Surrogate-model predictions

ML-estimated HSE06 predicts that the Te_O substitutional defect next to a single Li atom replacing Zr in monoclinic ZrO2 has a binding energy at E_F = the host's own trapped hole's level of 4.6 eV. estimated HSE06 gives interstitial K next to interstitial Mn in m-HfO2 a Fermi-level-dependent binding energy at mid-gap of -0.02 eV. surrogate HSE06 predicts that a La atom occupying a W site next to Y replacing a W atom in bulk 2H-WS2 has a binding energy (positive if they attract) (La_W(-1) + Y_W(-2) → La_W–Y_W(-3)) of -0.49 eV. ML-predicted HSE06 gives a V_Hf vacancy paired with a Li atom at an interstitial site in Hf0.5Zr0.5O2 in hafnia's polar orthorhombic form, with Hf and Zr in alternate (001) planes an energy released by the reaction v_Hf(0) + Li_i(+1) → v_Hf–Li_i(+1) of 1.74 eV. estimated HSE06 predicts that a nearest-neighbor pair of zirconium in place of one zinc atom and a lanthanum atom occupying a gallium site in InGaZnO4 [P2/m] (an ordered alloy) has a Fermi-level-dependent binding energy at the valence band's top of -0.17 eV. ML-predicted HSE06 predicts that Nb replacing an In atom beside Hf in place of one Ga atom in CuAu-type InGaAs2 (an ordered alloy) has a binding energy (positive if they attract) (between neutral defects) of 0.15 eV. estimated HSE06 gives Mg on Al's site next to Sc on Al's site in zinc-blende AlAs a binding energy when E_F lies at the valence band's top of 0.01 eV. ML-predicted HSE06 predicts that a hafnium atom occupying a magnesium site beside calcium substituting for magnesium in rock-salt MgO has a binding energy (positive if they attract) (between neutral defects) of 0.24 eV. surrogate HSE06 predicts that a Hf_Si substitution beside boron substituting for silicon in α-quartz SiO2 has a binding energy (positive if they attract) (between neutral defects) of 0.52 eV. estimated HSE06 predicts that substitutional Sc on the Ga sublattice beside Ga substituting for As in zinc-blende GaAs has a binding energy at E_F = the valence band's top of 0.32 eV. ML-predicted HSE06 gives Ge on the C site beside B replacing a Si atom in 4H-SiC a binding energy of the +1 complex of 2.02 eV. ML-predicted HSE06 gives N on O's site next to Ta on Si's site in orthorhombic Si2N2O a binding energy of the pair in charge state -1 of 0.3 eV. ML-HSE06 predicts that a lithium interstitial next to an extra, interstitial nickel atom in β-Ga2O3 [C2/m] has a binding energy for E_F pinned at the conduction band's bottom of 0.19 eV. surrogate HSE06 gives a single Ge atom replacing Ga in the first coordination shell of substitutional Mn on the Ga site in wurtzite GaN [P63mc] a binding energy (positive if they attract) (Ge_Ga(+1) + Mn_Ga(-1) → Ge_Ga–Mn_Ga(0)) of 0.52 eV. ML-estimated HSE06 predicts that the first-neighbour pair formed by Y substituting for Zn and Sc occupying one Zn site in wurtzite ZnO has a charge-neutral pair binding energy of -0.4 eV. surrogate HSE06 predicts that the N_Se-Si_W complex in bulk 2H-WSe2 has a binding energy, neutral complex from neutral partners of 0.02 eV. ML-estimated HSE06 gives the 1NN complex of substitutional Ni on the In site with the Si_O substitutional defect in cubic In2O3 a binding energy in the neutral charge state of 2.86 eV. estimated HSE06 predicts that the Fe_Al-P_Al pair in alpha-Al2O3 [R-3c] has a binding energy (positive if they attract) (between neutral defects) of 1.36 eV. surrogate HSE06 gives one Sb atom in place of a host Ti atom directly beside Nb substituting for Ti in rutile TiO2 a binding energy (attraction positive) for Nb_Ti(+1) + Sb_Ti(0) → Nb_Ti–Sb_Ti(+1) of -0.04 eV. surrogate HSE06 predicts that Nb on the Sc site next to substitutional P on the O sublattice in cubic Sc2O3 has a complex binding energy with E_F at the conduction band's bottom of 0.64 eV. surrogate HSE06 predicts that a complex of a V_N vacancy and an O interstitial in β-Si3N4 [P63/m] has a complex binding energy, v_N(+1) + O_i(+1) → v_N–O_i(+2) of 3.03 eV. surrogate HSE06 predicts that the 1NN complex of Sb on the Ge sublattice with N at an interstitial site in diamond-cubic Ge [Fd-3m] has an energy gain upon Sb_Ge(+1) + N_i(0) → Sb_Ge–N_i(+1) of 0.21 eV. ML-predicted HSE06 gives Ba in place of one Sn atom next to a Te atom occupying an O site in rutile SnO2 a neutral binding energy of 2.81 eV. ML-estimated HSE06 predicts that the Mo_Al-Sn_Al pair in wurtzite AlN has a binding energy (positive if they attract) (Mo_Al(0) + Sn_Al(+1) → Mo_Al–Sn_Al(+1)) of 0.1 eV.